Estimated by a model fitted to DFT

[ML-estimated HSE06] c-Si, complex of the nickel interstitial and the iron interstitial: binding energy (positive if they attract) (Fe_i(+1) + Ni_i(0) → Fe_i–Ni_i(+1)) = 0.18 eV
[estimated HSE06] 4H-SiC, complex of tungsten at the carbon position and titanium at the silicon position: binding energy (positive if they attract) (Ti_Si(-1) + W_C(0) → Ti_Si–W_C(-1)) = 1.24 eV
[ML-HSE06] monoclinic HfO2, complex of the nitrogen interstitial and lanthanum at the hafnium position: binding energy (positive if they attract) (between neutral defects) = 2.55 eV
[surrogate HSE06] wurtzite GaN, complex of interstitial nitrogen and interstitial gallium: binding energy (positive if they attract) (Ga_i(+1) + N_i(-1) → Ga_i–N_i(0)) = 2.43 eV
[ML-estimated HSE06] corundum (Al2O3), complex of the copper interstitial and beryllium at the aluminum position: binding energy (positive if they attract) (Be_Al(-1) + Cu_i(+2) → Be_Al–Cu_i(+1)) = 1.73 eV
[ML-HSE06] low quartz (SiO2), complex of the lithium interstitial and the lithium interstitial: binding energy (positive if they attract) (Li_i(-1) + Li_i(+1) → Li_i–Li_i(0)) = 2.42 eV